# Approximate values from a learned model for materials that may not exist

| Crystal | Theory | Remark | Threshold shift [V] |
|---|---|---|---|
| amorphous SiO2/HfO2 with an oxide layer of 75% Nd and 25% Hg | ML-r2SCAN | a learned potential made the glass; this method failed a lab check; the HfO2 is largely crystalline | -0.759 |